Throughout this document, values are a machine-learned model's estimates of what the named functional would produce, not calculations or measurements. Some random noise has been added.

Turning to the 1NN complex of an interstitial Ag atom with Mg at a site normally held by W in WS2 (P63/mmc), the ML-predicted HSE06 neutral-pair binding energy (positive when the pair is more stable than its separate neutral parts) amounts to 1.74 eV.
Density functional theory with ML-predicted HSE06 puts the pair binding energy for interstitial Ta and C substituting for La on neighbouring sites in hexagonal La2O3 (remark: all defects neutral) at 4.5 eV.
As for a single Ag adatom taken up by a vacancy on the Se sublattice in monolayer MoSe2, the association energy (energy released on pairing, with all species neutral) with ML-predicted HSE06 comes out at 2.6 eV.
In this work, the pair dissociation energy (energy needed to split the neutral pair into isolated neutral defects) for Ru at an interstitial site next to P at a site normally held by Zr in ZrSiO4 at the ML-predicted HSE06 level is about 4.1 eV.
For reference, the ML-predicted HSE06 neutral-state binding energy for a single Ti interstitial and an extra Na atom between lattice sites in adjacent positions in the zinc-blende GaP lattice is 1.3 eV.
We report the ML-predicted HSE06 defect-pair binding energy (all species neutral, positive for attraction) for the 1NN complex of W at an interstitial site with one Co atom in an interstitial position in Y2O3 (Ia-3) as 2.20 eV.
The ML-predicted HSE06 number for the binding energy (drop in energy from two distant neutral defects to one neutral pair) of Ba occupying one Si site directly beside the Bi-on-O substitution in ZrSiO4 (I41/amd) is 5.25 eV.
The association energy (energy released on pairing, with all species neutral) for a pair of adjacent defects in β-Ga2O3 comprising Co at an interstitial site and Ni on the Ga sublattice, according to ML-predicted HSE06, is 1.9 eV.
We report the ML-predicted HSE06 neutral-pair binding energy (positive when the pair is more stable than its separate neutral parts) for a complex of an adsorbed Mn atom and the Au_W substitutional defect at nearest-neighbour separation in monolayer WSe2 as 3.4 eV.
